At the ML-DFT (r2SCAN) level, the (001) surface of Hf4ZrSiB2 in I4/mcm shows a work function of 4.27 eV.

According to ML-r2SCAN+rVV10, the (0001) surface of Sn2B4Te7 in R-3m has a work function of 4.59 eV.